Values estimated by a neural network for possibly hypothetical materials:

We ran ML-r²SCAN+rVV10 on RaAgAs in #187 (remark: without LO-TO splitting) and found that its highest-frequency Γ mode without LO–TO splitting is 150 cm-1.
When Sc3Cd4Ga2Sb2 in #121 is calculated with ML-r2SCAN meta-GGA (remark: without LO-TO splitting), the highest-frequency Γ mode without LO–TO splitting is 233 cm-1.
When Ag3InF6 in C2/m is calculated with ML-r2SCAN meta-GGA (remark: without LO-TO splitting), the highest-frequency Γ mode without LO–TO splitting is 483 cm-1.
When Rb2Ho2Al2TeO10 in #44 is calculated with ML-r2SCAN meta-GGA (remark: without LO-TO splitting), the highest-frequency Γ mode without LO–TO splitting is 853 cm-1.
When Ca4Hf7ThZrO22 in P21/c is calculated with ML-r2SCAN meta-GGA (remark: without LO-TO splitting), the highest-frequency Γ mode without LO–TO splitting is 778 cm-1.
We ran ML-r²SCAN+rVV10 on NdSm3N2O3 in P-421m (remark: without LO-TO splitting) and found that its highest-frequency Γ mode without LO–TO splitting is 612 cm-1.
When Fr2BiCuCl6 in #225 is calculated with ML-r²SCAN+rVV10 (remark: without LO-TO splitting), the highest-frequency Γ mode without LO–TO splitting is 250 cm-1.
When AuGaSiO5 in #58 is calculated with ML-r2SCAN meta-GGA (remark: without LO-TO splitting), the highest-frequency Γ mode without LO–TO splitting is 1032 cm-1.
When Pb2Cr2OS2F2 in I4/mmm is calculated with ML-r²SCAN+U (remark: without LO-TO splitting), the highest-frequency Γ mode without LO–TO splitting is 478 cm-1.
We ran ML-r2SCAN meta-GGA on Sr4Rh2ZrO9 in #150 (remark: without LO-TO splitting) and found that its highest-frequency Γ mode without LO–TO splitting is 661 cm-1.
When BaF3 in #11 is calculated with ML-r2SCAN meta-GGA (remark: without LO-TO splitting), the highest-frequency Γ mode without LO–TO splitting is 432 cm-1.
When Na2AuP in #63 is calculated with ML-r²SCAN+rVV10 (remark: without LO-TO splitting), the highest-frequency Γ mode without LO–TO splitting is 324 cm-1.
When potassium niobate in #148 is calculated with ML-r2SCAN meta-GGA (remark: without LO-TO splitting), the highest-frequency Γ mode without LO–TO splitting is 769 cm-1.
We ran ML-r2SCAN meta-GGA on NaCoPtO4 in #155 (remark: without LO-TO splitting) and found that its highest-frequency Γ mode without LO–TO splitting is 633 cm-1.
We ran ML-r²SCANh on Zn3MoO6 in Cmme (remark: without LO-TO splitting) and found that its highest-frequency Γ mode without LO–TO splitting is 901 cm-1.
We ran ML-r²SCAN+rVV10 on Ba2YScTe5 in #36 (remark: without LO-TO splitting) and found that its highest-frequency Γ mode without LO–TO splitting is 243 cm-1.
When CaCdZnSb2 in #156 is calculated with ML-r2SCAN meta-GGA (remark: without LO-TO splitting), the highest-frequency Γ mode without LO–TO splitting is 189 cm-1.
We ran ML-r²SCAN+rVV10 on NaSiAsTe in #29 (remark: without LO-TO splitting) and found that its highest-frequency Γ mode without LO–TO splitting is 413 cm-1.
We ran ML-r²SCAN+rVV10 on Mg3Cd6Te6Se2S in #166 (remark: without LO-TO splitting) and found that its highest-frequency Γ mode without LO–TO splitting is 291 cm-1.
When Be2Zn2B6SO12 in #217 is calculated with ML-r2SCAN meta-GGA (remark: without LO-TO splitting), the highest-frequency Γ mode without LO–TO splitting is 1102 cm-1.
When ZrAl4Cu4Se3S4 in #24 is calculated with ML-r2SCAN meta-GGA (remark: without LO-TO splitting), the highest-frequency Γ mode without LO–TO splitting is 444 cm-1.
We ran ML-r2SCAN meta-GGA on PSrB in #63 (remark: without LO-TO splitting) and found that its highest-frequency Γ mode without LO–TO splitting is 1138 cm-1.
When Ba2ZnF6 in #139 is calculated with ML-r2SCAN meta-GGA (remark: without LO-TO splitting), the highest-frequency Γ mode without LO–TO splitting is 480 cm-1.
When Si2Sn5 in Pmmn is calculated with ML-r2SCAN meta-GGA (remark: without LO-TO splitting), the highest-frequency Γ mode without LO–TO splitting is 332 cm-1.
We ran ML-r²SCAN+rVV10 on Ag2TiS3 in P31m (remark: without LO-TO splitting) and found that its highest-frequency Γ mode without LO–TO splitting is 374 cm-1.
We ran ML-r²SCAN+rVV10 on Be2V2O7 in #15 (remark: without LO-TO splitting) and found that its highest-frequency Γ mode without LO–TO splitting is 1074 cm-1.
When BaLiAc3Te3N2 in #12 is calculated with ML-r²SCAN+rVV10 (remark: without LO-TO splitting), the highest-frequency Γ mode without LO–TO splitting is 584 cm-1.
When Na4Ge2PS4NO3 in P-1 is calculated with ML-r²SCANh (remark: without LO-TO splitting), the highest-frequency Γ mode without LO–TO splitting is 1315 cm-1.
When Ba2GdWO6 in #12 is calculated with ML-r²SCAN+U (remark: without LO-TO splitting), the highest-frequency Γ mode without LO–TO splitting is 808 cm-1.
We ran ML-r²SCAN+U on vanadium(III) phosphate in #15 (remark: without LO-TO splitting) and found that its highest-frequency Γ mode without LO–TO splitting is 1114 cm-1.
When Nb4CdHgO12 in #12 is calculated with ML-r2SCAN meta-GGA (remark: without LO-TO splitting), the highest-frequency Γ mode without LO–TO splitting is 903 cm-1.
When NaLiCr2Ge4O12 in C2/c is calculated with ML-r²SCAN+U (remark: without LO-TO splitting), the highest-frequency Γ mode without LO–TO splitting is 906 cm-1.